Approximate values from a learned model for possibly hypothetical materials

Zr6Ti5Mo3N16 (zirconium titanium molybdenum nitride) (space group Pmc2_1)
functional: ML-r2SCAN meta-GGA
K0: 263 GPa

crystalline Ni3Ti on amorphous ZrO2
functional: ML-r2SCAN meta-GGA
remark: a learned potential made the glass; this method failed a lab check
eWF: 3.95 eV

amorphous Zn59B26Ti15 oxynitride with 18% N
functional: ML-r2SCAN+rVV10
remark: a learned potential made the glass
Young's modulus: 90 GPa

NiPdSb (space group P-62m), neutral Sb vacancy, Sb-rich
functional: ML-r2SCAN meta-GGA
energy of formation: 1.25 eV